Properties predicted by machine learning (not first-principles results)

1. Lu₂Ru₂Sn (C2/c, monoclinic): ML-r²SCAN elastic constant (C44) 43.5 GPa
2. SrCa₂TeO₆ (P2₁/c, monoclinic): ML-r2SCAN+U elastic constant (C44) 61.7 GPa
3. GePdH3 (Pm-3m): ML-r²SCAN elastic constant (C44) 25.2 GPa
4. zinc(II) carbonate (R3̄c, rhombohedral): ML-r2SCAN+U elastic constant (C44) 49.1 GPa
5. InTi₆Te₈ (P3̄, trigonal): ML-r2SCAN+rVV10 elastic constant (C44) 35.1 GPa
6. Pr3Ni2Bi (I4/m): ML-r²SCAN elastic constant (C44) 24.7 GPa
7. CaMn4In8 (I4/mmm): ML-r²SCAN elastic constant (C44) 28.5 GPa
8. CrMnB (C2/m, monoclinic): ML-r²SCAN elastic constant (C44) 193.5 GPa
9. BaAlTaO5 (C2/c): ML-r²SCAN elastic constant (C44) 51.2 GPa
10. Ca₂ZnGaC₆ (Pmm2, orthorhombic): ML-r²SCAN elastic constant (C44) 18.1 GPa
11. Ge2V5Au (P-43m): ML-r²SCAN elastic constant (C44) 76.3 GPa
12. CaCo₃V₂Se₈(SeH)₂ (R3̄m, rhombohedral): ML-r2SCAN+U elastic constant (C44) 22.3 GPa
13. CoPd₃Ge₄ (Pm, monoclinic): ML-r²SCAN elastic constant (C44) 79.0 GPa
14. MoMnTiPt (Pmmm, orthorhombic): ML-r²SCAN elastic constant (C44) 92.7 GPa
15. Co2Si (P4/mmm): ML-r²SCAN elastic constant (C44) 133.3 GPa
16. Ni6GaSi (P4/mmm): ML-r²SCAN elastic constant (C44) 141.0 GPa